Rough figures, taken from calculations and perturbed at random

{"compound": "4H-SiC", "system": "Mg at a site normally held by Si with the C monovacancy as its nearest neighbour", "method": "approximate HSE06", "fixed-charge binding energy (q = 0) [eV]": 3.12}
{"compound": "2H-WSe2", "space_group": "P63/mmc", "system": "single N atom replacing Se and Re occupying one W site on neighbouring sites", "method": "approximate HSE06", "remark": "the donor level of Re_W is probably too deep", "energy released by the reaction N_Se(-1) + Re_W(+1) → N_Se–Re_W(0) [eV]": 0.52}
{"compound": "Ga2O3", "space_group": "C2/m", "system": "N substituting O and migrating via a O vacancy carrying total charge -1, β-phase", "method": "approximate r2SCAN", "activation energy for migration (along [0 1 0]) [eV]": 4.04}
{"compound": "monoclinic HfO2", "space_group": "P21/c", "system": "Ca at a site normally held by Hf immediately neighbouring Ba at a site normally held by Hf", "method": "approximate HSE06", "binding energy (positive if they attract) (Ba_Hf(-2) + Ca_Hf(-2) → Ba_Hf–Ca_Hf(-4)) [eV]": -0.45}
{"compound": "alpha-Ge", "system": "single In atom replacing Ge as a nearest neighbour of In occupying one Ge site", "method": "approximate HSE06", "-1/-2 ionization level above the VBM [eV]": 0.47}
{"compound": "TiO2", "space_group": "P42/mnm", "system": "vacancy-mediated Zr diffusion, rutile, on Ti's site, paired with a vacancy of Ti, charge -4", "method": "approximate r2SCAN", "migration energy (along [0 0 1]) [eV]": 1.74}
{"compound": "zinc-blende InP", "system": "complex of S at a P site and a missing In atom", "method": "approximate HSE06", "remark": "S_P–v_In(+4) can rearrange into a lower defect; the host may rearrange around S_P–v_In(+4); S_P–v_In(+1) can rearrange into a lower defect; S_P–v_In can rearrange into a lower defect; at or just beyond a band edge in HSE06", "transition level for +4/+1 relative to the VBM [eV]": 0.37}
{"compound": "α-quartz SiO2", "system": "nearest-neighbour pair of substitutional B on the Si site and N occupying one O site", "method": "approximate HSE06", "binding energy of the pair in charge state 0 [eV]": 1.63}